1. amorphous In0.66B0.34O1.5: ML-r²SCAN+rVV10 (remark: a learned potential made the glass) density 5.7 g/cm³
2. amorphous In0.69Ti0.17P0.14O1.725: ML-r²SCAN+rVV10 (remark: a learned potential made the glass) formation energy -2.2 eV/atom